Surrogate-model predictions

ML-estimated HSE06 gives a complex of a substitutional As impurity at the N site and a substitutional Te impurity at the N site (As_N–Te_N) in 2H-AlN a binding energy for neutral defects (energy released on pairing) of 0.31 eV.

ML-estimated HSE06 predicts that a complex of a substitutional Ta impurity at the Zr site and a substitutional Zn impurity at the Zr site (Ta_Zr–Zn_Zr) in m-ZrO2 (remark: shallow levels aren't counted) has a (0/−) charge transition level above the VBM of 1.03 eV.

surrogate HSE06 gives a complex of a substitutional Ba impurity at the Zr site and N in an interstitial position (Ba_Zr–N_i) in ordered Hf0.5Zr0.5O2 (Pc, #7) (ordered alloy) a binding energy for Ba_Zr^{-} + N_i^{2+} -> (Ba_Zr–N_i)^{+} (energy released on pairing) of 1.5 eV.

ML-predicted HSE06 gives a complex of a substitutional Cl impurity at the O site and a substitutional Sr impurity at the Ge site (Cl_O–Sr_Ge) in rutile GeO2 (remark: shallow levels aren't counted) a (2+/+) charge transition level above the VBM of 0.13 eV.

ML-r2SCAN predicts that diffusion of the As_Mo-V_Mo complex in Mo (Im-3m, #229) (bcc) has a migration barrier of 1.54 eV.

ML-predicted HSE06 gives a complex of a substitutional Cu impurity at the Mg site and F in an interstitial position (Cu_Mg–F_i) in rocksalt MgO (remark: shallow levels aren't counted) a (+/0) charge transition level above the VBM of 0.76 eV.

estimated HSE06 gives a complex of a substitutional Al impurity at the La site and a substitutional C impurity at the La site (Al_La–C_La) in A-type La2O3 (remark: shallow levels aren't counted) a (−/3−) charge transition level above the VBM of 4.06 eV.

ML-estimated HSE06 gives a complex of a substitutional Ba impurity at the Ga site and a substitutional Fe impurity at the Ga site (Ba_Ga–Fe_Ga) in wurtzite GaN (P6_3mc, #186) a binding energy for neutral defects (energy released on pairing) of 0.44 eV.

ML-HSE06 gives a complex of a substitutional Mg impurity at the Hf site and an O self-interstitial (Mg_Hf–O_i) in baddeleyite-type HfO2 (remark: shallow levels aren't counted) a (0/2−) charge transition level below the CBM of 3.96 eV.

ML-HSE06 gives Bi migration by the interstitial mechanism in ZnSe (F-43m) (zinc-blende, charge +1) a migration barrier of 0.99 eV.

ML-HSE06 gives Zn on Si's site next to interstitial Fe in diamond cubic Si (Fd-3m) a binding energy for E_F = E_v + E_g/2 (energy released on pairing) of 1.3 eV.

estimated HSE06 predicts that a complex of a substitutional Mg impurity at the Ga site and Co in an interstitial position (Mg_Ga–Co_i) in zincblende GaAs (F-43m, #216) has a binding energy for p-type limit, E_F = E_v (energy released on pairing) of 0.47 eV.

surrogate HSE06 predicts that a complex of a substitutional K impurity at the Si site and Na in an interstitial position (K_Si–Na_i) in α-quartz SiO2 (P3_221, #154) (remark: shallow levels aren't counted) has a (+/0) charge transition level above the VBM of 1.02 eV.

estimated HSE06 gives a complex of a substitutional Se impurity at the Si site and a substitutional vanadium impurity at the Si site in 4H-SiC (P6_3mc, #186) (remark: shallow levels aren't counted) a (+/0) charge transition level below the CBM of 0.92 eV.

ML-HSE06 gives a complex of a substitutional Cd impurity at the Be site and a substitutional La impurity at the Be site (Cd_Be–La_Be) in bromellite (BeO) (remark: shallow levels aren't counted) a (−/3−) charge transition level above the VBM of 8.99 eV.

ML-estimated HSE06 gives a complex of a substitutional Sb dopant and a monovacancy (Sb_C–V_C) in diamond (C) (remark: shallow levels aren't counted) a (0/−) charge transition level above the VBM of 2.26 eV.